Estimates for ideal, clean interfaces

Pm3̄m ThRh₃(111) on I4/mmm In(001)
functional: estimated r²SCAN+rVV10
work of separation: 2.9 J m-2

I4/mcm Nb5Si3(110) on Pbcn V2C(110)
functional: estimated r²SCAN+rVV10
work of separation: 4.8 J m-2

P21/c MoO2(010) on P4/nmm ThOSe(001)
functional: estimated r²SCAN+rVV10
remark: this method failed a lab check: work of separation
work of separation: 0.3 J m-2

Pm3̄m Po(100) on Pca2₁ HfO₂(100)
functional: estimated r²SCAN+rVV10
remark: this method failed a lab check: work of separation
work of separation: 0.5 J m-2

P6₃/mmc Ta₂AlC(0001) on I4/mmm SrGa₄(101)
functional: estimated r²SCAN+rVV10
work of separation: 3.6 J m-2

P6₃/mmc Be(0001) on C2/m CoGe(001)
functional: estimated r²SCAN+rVV10
work of separation: 3.2 J m-2

I4/mcm Hf₂Ge(211) on Cmcm ScSi(010)
functional: estimated r²SCAN+rVV10
work of separation: 2.8 J m-2

R3̄c LaCuO₃(011̄2) on Fd3̄m La₂Sn₂O₇(100)
functional: estimated r²SCAN+rVV10
remark: this method failed a lab check: work of separation
work of separation: 1.5 J m-2

Pbcn FeAl₃Si₂(100) on Cmcm CsCuO(110)
functional: estimated r²SCAN+rVV10
remark: this method failed a lab check: work of separation
work of separation: 0.4 J m-2

F4̄3m NdPdBi(110) on R3̄m KErTe₂(101̄4)
functional: estimated r²SCAN+rVV10
work of separation: 0.8 J m-2

P3̄m1 CaMg₂N₂(0001) on P2₁3 FeSi(110)
functional: estimated r²SCAN+rVV10
work of separation: 2 J m-2

P4₂/mnm CoGa₃(001) on P6₃/mcm Zr₅Al₃C(101̄0)
functional: estimated r²SCAN+rVV10
work of separation: 3.1 J m-2

P4₁32 Mo₃Al₂C(110) on Pnma Ca₃SiO(001)
functional: estimated r²SCAN+rVV10
remark: this method failed a lab check: work of separation
work of separation: 1.8 J m-2

R3̄m As(0001) on C2/c LuNbO₄(110)
functional: estimated r²SCAN+rVV10
remark: this method failed a lab check: work of separation
work of separation: 0.5 J m-2

Pnma Pt₂Ge₃(100) on P3̄m1 Li₂CeP₂(0001)
functional: estimated r²SCAN+rVV10
remark: this method failed a lab check: work of separation
work of separation: 1.6 J m-2

I4/mcm Mo5Si3(101) on Pm-3m YbIn(111)
functional: estimated r²SCAN+rVV10
work of separation: 2.8 J m-2

I4̄2d CuGaTe₂(110) on R3̄m Sr₂NBr(101̄4)
functional: estimated r²SCAN+rVV10
work of separation: 0.7 J m-2

I4/mmm TiGa3(112) on P-421c Pd4Se(001)
functional: estimated r²SCAN+rVV10
work of separation: 3.8 J m-2

Y(0001) on top of TaN(101̄0) (tungsten carbide structure)
functional: estimated r²SCAN+rVV10
remark: this method has passed no lab check, and failed one on pairs that react
work of separation: 3.2 J m-2

Fd3̄m LuRh₂(111) on Pnma CoB(001)
functional: estimated r²SCAN+rVV10
work of separation: 4.5 J m-2

Pm3̄m HoTl(100) on Cmce BaSiN₂(010)
functional: estimated r²SCAN+rVV10
remark: this method failed a lab check: work of separation
work of separation: 1.1 J m-2

R3̄m RbSmO₂(101̄4) on F4̄3m InAs(110)
functional: estimated r²SCAN+rVV10
work of separation: 0.6 J m-2

Pb(001) on top of Bi₂O₃(1̄01) (bismite structure)
functional: estimated r²SCAN+rVV10
remark: this method failed a lab check: a work of adhesion's change between two substrates
work of separation: 0.6 J m-2

Fd3̄m C(100) on Pnma GdAlO₃(001)
functional: estimated r²SCAN+rVV10
work of separation: 2.2 J m-2

P4₂/mnm CoGa₃(001) on Fd3̄m ZrMo₂(100)
functional: estimated r²SCAN+rVV10
work of separation: 4.1 J m-2

Fm3̄m VH₂(110) on Fm3̄m DyH₂(110)
functional: estimated r²SCAN+rVV10
work of separation: 1.9 J m-2

Cmcm Hf₃AlN(001) on F4̄3m BAs(110)
functional: estimated r²SCAN+rVV10
remark: this method failed a lab check: work of separation
work of separation: 2.4 J m-2

C2/m TaTe₂(201̄) on R3̄m Bi₃Se₄(0001)
functional: estimated r²SCAN+rVV10
work of separation: 0.3 J m-2

Fm3̄m BaS(100) on P6₃mc MgTe(101̄0)
functional: estimated r²SCAN+rVV10
work of separation: 0.6 J m-2

Fm3̄m TiN(100) on P6/mmm LaGa₂(101̄2)
functional: estimated r²SCAN+rVV10
work of separation: 1.6 J m-2

P4/mbm Hf₃Ge₂(111) on C2/m As₂Te₃(001)
functional: estimated r²SCAN+rVV10
remark: this method failed a lab check: work of separation
work of separation: 2.5 J m-2

P4/mmm MnPt(101) on P6/mmm YB₂(101̄1)
functional: estimated r²SCAN+rVV10
work of separation: 2.9 J m-2